Machine-learning estimates, not calculations

rhombohedral ZnSnF6(01-12) with a rhombohedral MgPdF6(01-12) overlayer was studied in estimated r2SCAN+rVV10, where its W_sep equals 1.09 J/m².

Within estimated r2SCAN+rVV10, cubic YZn(111) with a WC-type ZrTe(11-20) overlayer is found to have a W_sep of 1.86 J/m².

Within estimated r2SCAN+rVV10, cubic CaO(100) with an orthorhombic Ir2Si(100) overlayer (remark: this method failed a lab check: work of separation) is found to have a W_sep of 1.66 J/m².

face-centered cubic Pd(110) with a β-Co(111) overlayer was studied in estimated r2SCAN+rVV10, where its W_sep equals 3.5 J/m².

hexagonal SrAg5(11-21) with an orthorhombic ScSi(001) overlayer was studied in estimated r2SCAN+rVV10, where its W_sep equals 1.75 J/m².

Pm-3m HoTl(111) on C2/c ZnSiO3(100) was studied in estimated r2SCAN+rVV10 (remark: this method failed a lab check: work of separation), where its W_sep equals 2.9 J/m².

Within estimated r2SCAN+rVV10, orthorhombic LaBO3(100) with a hexagonal V2AlC(0001) overlayer (remark: this method failed a lab check: work of separation) is found to have a W_sep of 1.86 J/m².

Within estimated r2SCAN+rVV10, P6/mmm SrAg5(10-10) on Cmc21 Mg2PN3(100) (remark: this method failed a lab check: work of separation) is found to have a W_sep of 1.21 J/m².

Within estimated r2SCAN+rVV10, trigonal CaO2H2(0001) with a trigonal CaMg2As2(0001) overlayer is found to have a W_sep of 0.7 J/m².

Cmcm HfSi2(001) on Pnma PbCl2(001) was studied in estimated r2SCAN+rVV10 (remark: this method failed a lab check: work of separation), where its W_sep equals 0.92 J/m².

Within estimated r2SCAN+rVV10, tetragonal Cs2HgO2(001) with a hexagonal Pd2Ge(10-10) overlayer (remark: this method failed a lab check: work of separation) is found to have a W_sep of 0.51 J/m².

Within estimated r2SCAN+rVV10, rhombohedral InBO3(10-11) with a monoclinic Pt3Si(11-1) overlayer (remark: this method failed a lab check: work of separation) is found to have a W_sep of 1.11 J/m².